These calculated values have been blurred a little, so none is exact

According to approximate hybrid DFT (HSE06), an In dopant on a Ga site neighboring a Fe dopant on a Ga site in hexagonal gallium nitride has a binding energy (n-type limit, EF = Ec, > 0 is attractive) of 0.18 eV.
According to approximate hybrid DFT (HSE06), a Sc dopant on a Zr site neighboring a C dopant on an O site in monoclinic zirconia (space group P21/c) (remark: C_O–Sc_Zr(+3) has rearranged away from the named sites; the host may rearrange around C_O(+4)) has a binding energy ((C_{O}–Sc_{Zr}) (q = +3) from C_{O} (q = +4) + Sc_{Zr} (q = -1), > 0 is attractive) of 1.91 eV.
According to approximate hybrid DFT (HSE06), La on Hf's site next to Y on Hf's site in HfO2 (space group Pca21) has a binding energy ((La_{Hf}–Y_{Hf}) (q = -2) from La_{Hf} (q = -1) + Y_{Hf} (q = -1), > 0 is attractive) of -0.11 eV.
At the approximate hybrid DFT (HSE06) level, an O vacancy defect neighboring a N dopant on an O site in hexagonal lanthanum oxide (space group P-3m1) (remark: the host may rearrange around N_O–v_O(+8); N_O–v_O(+8) may not be converged; N_O(+6) may not be converged; a level of N_O–v_O may be missing) shows a binding energy ((N_{O}–Vac_{O}) (q = +8) from N_{O} (q = +6) + Vac_{O} (q = +2), > 0 is attractive) of -0.51 eV.
According to approximate hybrid DFT (HSE06), As on Si's site next to a vacancy of Ge in zinc-blende SiGe (space group F-43m) (an ordered alloy) (remark: As_Si–v_Ge(-2) can rearrange into a lower defect; v_Ge(-3) can rearrange into a lower defect) has a binding energy ((As_{Si}–Vac_{Ge}) (q = -2) from As_{Si} (q = +1) + Vac_{Ge} (q = -3), > 0 is attractive) of 1.62 eV.
At the approximate hybrid DFT (HSE06) level, an O vacancy defect neighboring a Si dopant on a Hf site in monoclinic ordered Hf0.5Zr0.5O2 (space group Pc) (chemically ordered alloy) shows a binding energy ((Si_{Hf}–Vac_{O}) (q = 0) from Si_{Hf} (q = 0) + Vac_{O} (q = 0), > 0 is attractive) of 0.69 eV.
At the approximate hybrid DFT (HSE06) level, an O vacancy defect neighboring a F dopant on an O site in rutile tin dioxide shows a binding energy (n-type limit, EF = Ec, > 0 is attractive) of 0.4 eV.
At the approximate hybrid DFT (HSE06) level, a H interstitial neighboring a C dopant on a N site in beta-silicon nitride shows a binding energy ((C_{N}–H_{i}) (q = +2) from C_{N} (q = +1) + H_{i} (q = +1), > 0 is attractive) of -0.85 eV.
At the approximate hybrid DFT (HSE06) level, a F interstitial neighboring an As substitutional in alpha-germanium shows a binding energy ((As_{Ge}–F_{i}) (q = 0) from As_{Ge} (q = +1) + F_{i} (q = -1), > 0 is attractive) of 0.47 eV.
At the approximate hybrid DFT (HSE06) level, a Sb vacancy defect neighboring antisite Ga on the Sb sublattice in zinc blende gallium antimonide (space group F-43m) (remark: Ga_Sb–v_Sb(-3) can rearrange into a lower defect; the host may rearrange around Ga_Sb–v_Sb(-3); Ga_Sb–v_Sb can rearrange into a lower defect; v_Sb(-1) can rearrange into a lower defect; v_Sb can rearrange into a lower defect) shows a binding energy ((Ga_{Sb}–Vac_{Sb}) (q = -3) from Ga_{Sb} (q = -2) + Vac_{Sb} (q = -1), > 0 is attractive) of -0.23 eV.
According to approximate hybrid DFT (HSE06), a W dopant on an In site neighboring a Mg dopant on a Zn site in monoclinic IGZO (space group P2/m) (chemically ordered alloy) (remark: Mg_Zn–W_In(+3) may not be converged; W_In(+3) may not be converged) has a binding energy ((Mg_{Zn}–W_{In}) (q = +3) from Mg_{Zn} (q = 0) + W_{In} (q = +3), > 0 is attractive) of -0.19 eV.
At the approximate hybrid DFT (HSE06) level, a Sc dopant on a Mg site neighboring a Sc dopant on a Mg site in cubic magnesium oxide (space group Fm-3m) shows a binding energy (neutral defects, > 0 is attractive) of 0.75 eV.
According to approximate hybrid DFT (HSE06), a H interstitial neighboring a C dopant on an O site in alpha-alumina (space group R-3c) has a binding energy ((C_{O}–H_{i}) (q = -1) from C_{O} (q = -2) + H_{i} (q = +1), > 0 is attractive) of 4.47 eV.
According to approximate hybrid DFT (HSE06), a Zr dopant on a Sc site neighboring a Zr dopant on a Sc site in cubic scandium oxide has a binding energy ((Zr_{Sc}–Zr_{Sc}) (q = 0) from Zr_{Sc} (q = -1) + Zr_{Sc} (q = +1), > 0 is attractive) of 0.99 eV.
At the approximate hybrid DFT (HSE06) level, Al on Zn's site next to Al on Zn's site in wurtzite ZnO (space group P63mc) shows a binding energy (neutral defects, > 0 is attractive) of -0.59 eV.
At the approximate hybrid DFT (HSE06) level, Zr on Si's site next to interstitial F in α-quartz SiO2 (space group P3221) (remark: Zr_Si–F_i can rearrange into a lower defect; F_i can rearrange into a lower defect) shows a binding energy (neutral defects, > 0 is attractive) of 1.27 eV.
At the approximate hybrid DFT (HSE06) level, Si on Hf's site next to a vacancy of Hf in HfSiO4 (space group I41/amd) (remark: the host may rearrange around Si_Hf–v_Hf(+2); the host may rearrange around v_Hf(+2)) shows a binding energy ((Si_{Hf}–Vac_{Hf}) (q = +2) from Si_{Hf} (q = 0) + Vac_{Hf} (q = +2), > 0 is attractive) of 2.22 eV.
According to approximate hybrid DFT (HSE06), a Se substitutional neighboring an Au substitutional in diamond cubic silicon has a binding energy ((Au_{Si}–Se_{Si}) (q = +1) from Au_{Si} (q = 0) + Se_{Si} (q = +1), > 0 is attractive) of 1.52 eV.
At the approximate hybrid DFT (HSE06) level, La on Zr's site next to N on O's site in ZrSiO4 (space group I41/amd) shows a binding energy ((La_{Zr}–N_{O}) (q = 0) from La_{Zr} (q = -1) + N_{O} (q = +1), > 0 is attractive) of 0.23 eV.
At the approximate hybrid DFT (HSE06) level, a S vacancy defect neighboring a P dopant on a S site in 2H-molybdenum disulfide (remark: P_S–v_S(-2) has its parts in two layers) shows a binding energy ((P_{S}–Vac_{S}) (q = -2) from P_{S} (q = -1) + Vac_{S} (q = -1), > 0 is attractive) of 0.35 eV.
According to approximate hybrid DFT (HSE06), a Cd dopant on an In site neighboring a Be dopant on an In site in zinc blende indium phosphide (space group F-43m) (remark: the host may rearrange around Be_In–Cd_In(0)) has a binding energy ((Be_{In}–Cd_{In}) (q = 0) from Be_{In} (q = -1) + Cd_{In} (q = -1) + 2 h⁺, > 0 is attractive) of 0.87 eV.
At the approximate hybrid DFT (HSE06) level, a F dopant on an O site neighboring an Al dopant on a Ge site in rutile germanium dioxide shows a binding energy (neutral defects, > 0 is attractive) of 4.05 eV.
According to approximate hybrid DFT (HSE06), an O vacancy defect neighboring a Sc dopant on a Ce site in ceria (CeO2) (space group Fm-3m) has a binding energy ((Sc_{Ce}–Vac_{O}) (q = +2) from Sc_{Ce} (q = 0) + Vac_{O} (q = +2), > 0 is attractive) of 0.59 eV.
According to approximate hybrid DFT (HSE06), a Sc dopant on a Ti site neighboring a Sc dopant on a Ti site in tetragonal strontium titanate (space group I4/mcm) (remark: sensitive to the host's soft mode; the perfect host can distort, which the reference lacks) has a binding energy (Fermi level at the host's own trapped hole's level, > 0 is attractive) of 0.64 eV.
At the approximate hybrid DFT (HSE06) level, As on C's site next to O on C's site in C (space group Fd-3m) (remark: As_C–O_C(0) has rearranged away from the named sites) shows a binding energy (EF = Ev + Eg/2, > 0 is attractive) of 2.03 eV.
According to approximate hybrid DFT (HSE06), a Zr dopant on a Ga site neighboring a Zn dopant on a Ga site in beta-gallium oxide (space group C2/m) has a binding energy (Fermi level at the host's own trapped hole's level, > 0 is attractive) of -0.38 eV.
At the approximate hybrid DFT (HSE06) level, a Si vacancy defect neighboring a P dopant on a Si site in 4H-silicon carbide (remark: P_Si–v_Si can rearrange into a lower defect; v_Si can rearrange into a lower defect) shows a binding energy (neutral defects, > 0 is attractive) of 2.54 eV.
According to approximate hybrid DFT (HSE06), a H interstitial neighboring antisite N on the B sublattice in h-boron nitride (remark: some electrons of N_B–H_i(-3) may be the host's own; N_B–H_i(-3) may not be converged; the host may rearrange around N_B(-1)) has a binding energy ((N_{B}–H_{i}) (q = -3) from N_{B} (q = -1) + H_{i} (q = -1) + e⁻, > 0 is attractive) of 2.62 eV.
According to approximate hybrid DFT (HSE06), Mo on In's site next to interstitial H in bixbyite In2O3 (space group Ia-3) has a binding energy (neutral defects, > 0 is attractive) of -0.1 eV.
At the approximate hybrid DFT (HSE06) level, a H interstitial neighboring a S dopant on a P site in zinc blende gallium phosphide shows a binding energy ((S_{P}–H_{i}) (q = 0) from S_{P} (q = +1) + H_{i} (q = -1), > 0 is attractive) of 1.15 eV.
At the approximate hybrid DFT (HSE06) level, Si on Ga's site next to Si on Ga's site in CuAu-I ordered InGaAs2 (space group P-4m2) (an ordered alloy) (remark: Si_Ga–Si_Ga(+2) can rearrange into a lower defect) shows a binding energy (p-type limit, EF = Ev, > 0 is attractive) of -0.39 eV.
According to approximate hybrid DFT (HSE06), B on Ga's site next to Si on As's site in zinc-blende GaAs (space group F-43m) (remark: B_Ga–Si_As(-1) can rearrange into a lower defect) has a binding energy (neutral defects, > 0 is attractive) of 0.68 eV.